YNiSb(100)/Ge(100) heterostructure
functional: ML-r2SCAN+rVV10 with HSE06 band edges
VBO (film relative to the substrate): -0.14 eV

CaTe(100)/SnF3(100) heterostructure
functional: ML-r2SCAN+rVV10 with HSE06 band edges
VBO (film relative to the substrate): 2.93 eV

Sb2Te3(0001)/BeO(10-10) heterostructure
functional: ML-r2SCAN+rVV10 with HSE06 band edges
VBO (film relative to the substrate): 3.69 eV

Pnnm FeAs2(101) on Pm-3m Sr3BiN(100)
functional: ML-r2SCAN+rVV10 with HSE06 band edges
VBO (film relative to the substrate): -0.44 eV